Surrogate-model predictions for real and hypothetical materials

At the ML-r2SCAN+rVV10 level, the (1-10) surface of Hg6Cd11MnSe6Te12 in P1 shows a surface energy γ of 0.37 J m⁻².